Machine-learning estimates, not calculations

estimated r2SCAN+rVV10 predicts that Ta$_{2}$Si(112) on a BiTi$_{8}$O$_{7}$(010) substrate has a work per unit area to separate the interface into two free surfaces of 2.8 J m-2.
estimated r2SCAN+rVV10 predicts that ZrN(100) on a fcc Co(110) substrate has a work per unit area to separate the interface into two free surfaces of 2.6 J m-2.
estimated r2SCAN+rVV10 predicts that YPd$_{3}$(100) on a Cu$_{3}$TaTe$_{4}$(100) substrate (remark: this method failed a lab check: work of separation) has a work per unit area to separate the interface into two free surfaces of 1.8 J m-2.
estimated r2SCAN+rVV10 predicts that HoTl(111) on an Au(111) substrate has a work per unit area to separate the interface into two free surfaces of 2.5 J m-2.
estimated r2SCAN+rVV10 predicts that Os(10$\bar{1}$1) on a Zr(10$\bar{1}$1) substrate has a work per unit area to separate the interface into two free surfaces of 5.5 J m-2.
estimated r2SCAN+rVV10 gives SiTe$_{2}$(0001) on a PrHg(110) substrate a work per unit area to separate the interface into two free surfaces of 1.7 J m-2.
estimated r2SCAN+rVV10 gives GdNbO$_{4}$(010) on an YNbO$_{4}$(010) substrate a work per unit area to separate the interface into two free surfaces of 2 J m-2.
estimated r2SCAN+rVV10 predicts that ScSi(010) on a Ga$_{2}$AsP(100) [zincblende (110)] substrate (remark: this method failed a lab check: work of separation) has a work per unit area to separate the interface into two free surfaces of 1.7 J m-2.
estimated r2SCAN+rVV10 gives cubic ZnS(110) on a TiNb$_{3}$O$_{6}$(10$\bar{1}$1) substrate a work per unit area to separate the interface into two free surfaces of 0.9 J m-2.
estimated r2SCAN+rVV10 gives P6/mmm SrPd5(10-10) on I-42d MgGeAs2(110) (remark: this method failed a lab check: work of separation) a work per unit area to separate the interface into two free surfaces of 2.9 J m-2.
estimated r2SCAN+rVV10 gives Ti$_{5}$Te$_{4}$(110) on a HfRu(100) substrate a work per unit area to separate the interface into two free surfaces of 2.5 J m-2.
estimated r2SCAN+rVV10 predicts that Al$_{4}$CO$_{4}$(110) on a Fe$_{2}$O$_{3}$(0001) substrate has a work per unit area to separate the interface into two free surfaces of 1.6 J m-2.